Values estimated by a neural network for materials that may not exist (not first-principles results).

Task: estimate the ML-r2SCAN result for PdIr3Sn4Co5Zr8 (#215).
Answer: ε2 at 1 eV excluding the intraband (Drude) term 19.8

Task: estimate the ML-r²SCAN+U result for Ni5CaTe2O15 (#160).
Answer: ε2 at 1 eV excluding the intraband (Drude) term 5.8

Q: What does ML-r2SCAN give for Ga7Zn8AlY8 (#1)?
A: The ε2 at 1 eV excluding the intraband (Drude) term is 35.5.

Q: What does ML-r2SCAN give for Al3Cu2Zr2 (#63)?
A: The ε2 at 1 eV excluding the intraband (Drude) term is 37.8.

Task: estimate the ML-r2SCAN result for Al6Pd4Sr (#187).
Answer: ε2 at 1 eV excluding the intraband (Drude) term 45.9

Task: estimate the ML-r2SCAN result for Ru2YSrSi2 (#99).
Answer: ε2 at 1 eV excluding the intraband (Drude) term 19.4

Task: estimate the ML-r2SCAN result for La3HfP4 (Cmmm).
Answer: ε2 at 1 eV excluding the intraband (Drude) term 1.09

Q: What does ML-r2SCAN give for ZnPd4Hf2Mg (#166)?
A: The ε2 at 1 eV excluding the intraband (Drude) term is 20.8.

Q: What does ML-r2SCAN give for LuSc2B6 (P6/mmm)?
A: The ε2 at 1 eV excluding the intraband (Drude) term is 2.56.

Task: estimate the ML-r2SCAN result for AuCo6GaAl2Ta6 (#189).
Answer: ε2 at 1 eV excluding the intraband (Drude) term 31.9

Q: What does ML-r²SCAN+rVV10 give for Sb3CS2 (#139)?
A: The ε2 at 1 eV excluding the intraband (Drude) term is 20.3.

Task: estimate the ML-r2SCAN result for CrSc3Zr (#221).
Answer: ε2 at 1 eV excluding the intraband (Drude) term 31.9